| Compound | Symmetry | Case | Functional | Remark | Result |
|---|---|---|---|---|---|
| Fm-3m RbCl(100) on R-3m CuInO2(01-12) | - | - | ML-r2SCAN+rVV10 with HSE06 band edges | - | VBO (RbCl relative to CuInO2) -2.66 eV |
| non-crystalline Ge1Si13Te86 | - | - | ML-r2SCAN+D3 | a learned potential made the glass | energy of formation 0.08 eV/atom |
| Er2HfS5 | Pnma | Nb on Hf's site | ML-r2SCAN with HSE06 band edges | further charges may be stable; 4f levels left out | (+1/0) charge transition level above the VBM 1.27 eV |
| (H3O)Ga(H5O2)F5·2H2O | Pc | - | ML-r2SCAN+rVV10 | - | predicted energy band gap 6.50 eV |
| BaCr3N | P-4m2, #115 | (1 1 3) surface plane | ML-r²SCAN | - | work function 2.74 eV |
| NaGe2V2(PO4)3 | C2/c, #15 | - | ML-r2SCAN+U | - | predicted energy band gap 2.16 eV |
| orthorhombic PtSi(011) on a hexagonal BaNiO3(10-10) substrate | - | - | ML-r2SCAN+rVV10 with HSE06 band edges | this method failed a lab check | Φ_Bn 0.53 eV |
| Ca3GeO4Cl2 | Pnma, #62 | - | ML-r²SCAN | - | shear modulus 27.0 GPa |
| NiSi2(111)–1L BiOCl interface | - | - | ML-r2SCAN+rVV10 | - | unrelaxed separation energy per unit area 0.25 J m-2 |
| non-crystalline (Nb2O5)0.77(HfO2)0.23 | - | - | ML-r2SCAN+rVV10 | a learned potential made the glass | Young's modulus 72 GPa |
| C2H20CuLi2N6O22As6 | P-1 | - | ML-r2SCAN+rVV10 | - | formation energy per atom -0.96 eV/atom |
| LaScO3/BaSnO3 interface on a (001) PbTiO3 substrate | - | - | an ML model of a dielectric-dependent hybrid + SOC | this method failed a lab check | VBO (LaScO3 relative to BaSnO3) 0.76 eV |
| MoH5C9O3F3 | P1, #1 | - | ML-HSE | - | predicted energy band gap 3.81 eV |
| film of cubic CdSe(110) on orthorhombic LiC(011) | - | - | ML-r2SCAN+rVV10 with HSE06 band edges | - | VBO (CdSe relative to LiC) 1.72 eV |
| film of LaCu2 on AlGaN2(0001) | - | - | ML-r2SCAN with HSE06 band edges | this method failed a lab check | Φ_Bn 1.07 eV |
| orthorhombic Ni3B(010) on a tetragonal ZnGa2Se4(100) substrate | - | - | ML-r2SCAN+rVV10 with HSE06 band edges | this method failed a lab check | Φ_Bn 1.39 eV |
| ZrGa | P4/mmm, #123 | (1 0 3) surface plane | ML-r²SCAN | - | work function 3.86 eV |
| Ru(0001)–1L GeSe interface | - | - | ML-r2SCAN+rVV10 | - | unrelaxed separation energy per unit area 2.51 J m-2 |
| RhCdON | Pca21, #29 | - | ML-r²SCAN | without LO-TO splitting | highest optical phonon frequency at Γ 769 cm^-1 |
| Mg4ZrN4 | P-1, #2 | neutral vacancy on the N sublattice (VN), N-rich limit | ML-r²SCAN | - | formation energy 3.16 eV |
| cubic VH2(111) grown on trigonal Ti6O(0001) | - | - | ML-r2SCAN+rVV10 | this method failed a lab check | W_sep 3.96 J m-2 |
| W3MoS4Se4 | P-6, #174 | - | ML-r2SCAN+rVV10 | - | shear modulus 37.3 GPa |
| Ta | Im-3m | dilute Cu solute | ML-r²SCAN | - | solution energy relative to the elemental solute 0.69 eV |
| rhombohedral BiAlO3(11-20) grown on cubic Cu3TaS4(110), lattice match 2 | - | - | ML-r2SCAN+rVV10 | this method failed a lab check | W_sep 1.04 J m-2 |